Neural-network predictions for known or invented materials.

ML-r2SCAN meta-GGA predicts that the barium strontium bismuth oxide Ba2SrBi6O12 (R-3) has an average linear thermal expansivity at room temperature of 12.9 ppm/°C.
ML-r2SCAN, quasi-harmonic to first order gives Mg2Zr7C3N6 (R-3m) a mean linear thermal expansion coefficient at room temperature from r2SCAN of 7.3 ppm/°C.
ML-r2SCAN, quasi-harmonic to first order predicts that NaZr2N3 (C2/m) has a mean linear thermal expansion coefficient at room temperature from r2SCAN of 10.3 ppm/°C.
ML-r2SCAN, quasi-harmonic to first order gives Sn2Sb18Ir3Pd12Au2 (P-31m) a mean linear thermal expansion coefficient at room temperature from r2SCAN of 11.6 ppm/°C.
ML-r2SCAN, quasi-harmonic to first order predicts that intermetallic WRh3Zn2 (P4/mmm) has a mean linear thermal expansion coefficient at room temperature from r2SCAN of 9.6 ppm/°C.
ML-r2SCAN, quasi-harmonic to first order predicts that the tantalum silicide TaSi (C2/m) has a mean linear thermal expansion coefficient at room temperature from r2SCAN of 6.2 ppm/°C.
ML-r2SCAN, quasi-harmonic to first order gives intermetallic PdMg (Fd-3m) a mean linear thermal expansion coefficient at room temperature from r2SCAN of 15.2 ppm/°C.
ML-r2SCAN, quasi-harmonic to first order gives the strontium rhodium phosphide SrRh4P2 (P42/mnm) a mean linear thermal expansion coefficient at room temperature from r2SCAN of 10.6 ppm/°C.
ML-r2SCAN, quasi-harmonic to first order gives intermetallic Ba2AuBi5 (I4mm) a mean linear thermal expansion coefficient at room temperature from r2SCAN of 20.6 ppm/°C.
ML-r2SCAN, quasi-harmonic to first order gives the vanadium iridium oxide V4Ir4O (Pmm2) a mean linear thermal expansion coefficient at room temperature from r2SCAN of 7.3 ppm/°C.
ML-r2SCAN meta-GGA predicts that NaAlSiO4 (Pca21) has an average linear thermal expansivity at room temperature of 9.2 ppm/°C.
ML-r2SCAN+rVV10 gives the mercury cadmium telluride HgCd3Te4 (P-43m) an average linear thermal expansivity at room temperature of 4.4 ppm/°C.
ML-r2SCAN, quasi-harmonic to first order gives MgZnTeSe (R3m) a mean linear thermal expansion coefficient at room temperature from r2SCAN of 7.1 ppm/°C.
ML-r2SCAN, quasi-harmonic to first order gives Si3SnGeSb4O16 (Cmmm) a mean linear thermal expansion coefficient at room temperature from r2SCAN of 4.8 ppm/°C.
ML-r2SCAN, quasi-harmonic to first order gives Hg3CdS4 (I-42m) a mean linear thermal expansion coefficient at room temperature from r2SCAN of 4.2 ppm/°C.
ML-r2SCAN, quasi-harmonic to first order predicts that La2Sc2Mg2InAl (P-4m2) has a mean linear thermal expansion coefficient at room temperature from r2SCAN of 13.0 ppm/°C.
ML-r2SCAN meta-GGA gives U2Zr6P9 (I4/mmm) an average linear thermal expansivity at room temperature of 8.5 ppm/°C.
ML-r2SCAN meta-GGA predicts that BiMnSbO6 (P312) has an average linear thermal expansivity at room temperature of 6.0 ppm/°C.
ML-r2SCAN meta-GGA gives the titanium aluminum gallium nitride Ti4AlGaN2 (P63/mmc) an average linear thermal expansivity at room temperature of 7.9 ppm/°C.
ML-r2SCAN meta-GGA gives Sr2OTe (Cmcm) an average linear thermal expansivity at room temperature of 14.3 ppm/°C.
ML-r2SCAN meta-GGA predicts that TeGe2 (Pnma) has an average linear thermal expansivity at room temperature of 13.8 ppm/°C.
ML-r2SCAN meta-GGA predicts that the cesium gold telluride CsAu3Te3 (Pm-3n) has an average linear thermal expansivity at room temperature of 13.5 ppm/°C.
ML-r2SCAN meta-GGA predicts that W3Co3C (Fd-3m) has an average linear thermal expansivity at room temperature of 7.2 ppm/°C.
ML-r2SCAN, quasi-harmonic to first order gives Ba3Si2O7 (P63/mmc) a mean linear thermal expansion coefficient at room temperature from r2SCAN of 11.3 ppm/°C.
ML-r2SCAN, quasi-harmonic to first order predicts that intermetallic Fe4Pd15Ag (P4/mmm) has a mean linear thermal expansion coefficient at room temperature from r2SCAN of 12.7 ppm/°C.
ML-r2SCAN+rVV10 gives the tungsten hafnium selenide WHfSe4 (P-6m2) an average linear thermal expansivity at room temperature of 8.7 ppm/°C.
ML-r2SCAN meta-GGA predicts that iron rhodium (P4/mmm) has an average linear thermal expansivity at room temperature of 10.3 ppm/°C.
ML-r2SCAN, quasi-harmonic to first order gives the tantalum iron boride TaFeB (Pnma) a mean linear thermal expansion coefficient at room temperature from r2SCAN of 5.6 ppm/°C.
ML-r2SCAN meta-GGA predicts that intermetallic Pd2Pt5Bi (I4/mmm) has an average linear thermal expansivity at room temperature of 11.8 ppm/°C.
ML-r2SCAN, quasi-harmonic to first order predicts that Fe2Al5 (P63/mmc) has a mean linear thermal expansion coefficient at room temperature from r2SCAN of 10.3 ppm/°C.
ML-r2SCAN+rVV10, quasi-harmonic to first order gives Y2GeO (P63/mmc) a mean linear thermal expansion coefficient at room temperature from r2SCAN of 11.1 ppm/°C.
ML-r2SCAN meta-GGA gives intermetallic YAu2 (P6/mmm) an average linear thermal expansivity at room temperature of 14.3 ppm/°C.